Calculated results with some random noise added

When Br migration by the interstitial mechanism in WS2 in P63/mmc (bulk 2H, charge +1) is calculated with approximate r2SCAN, the rate-limiting migration barrier (within the (0 0 1) plane) is 0 eV.

We ran approximate HSE06 on the Ga_Ge-Ga_Ge pair in rutile GeO2 and found that its reaction energy gain for Ga_Ge(-1) + Ga_Ge(0) → Ga_Ge–Ga_Ge(-1) is -0.12 eV.

We ran approximate HSE06 on a vacancy of As next to interstitial H in zinc-blende BAs (remark: v_As–H_i(-1) can rearrange into a lower defect; v_As–H_i can rearrange into a lower defect; v_As(0) can rearrange into a lower defect) and found that its reaction energy gain for v_As(0) + H_i(-1) → v_As–H_i(-1) is 3.48 eV.

We ran approximate HSE06 on one Zr atom in place of a host Si atom with As occupying one Si site as its nearest neighbour in α-quartz SiO2 (remark: the host may rearrange around As_Si–Zr_Si(-1)) and found that its energy of the +1/-1 transition below the conduction band bottom is 4.12 eV.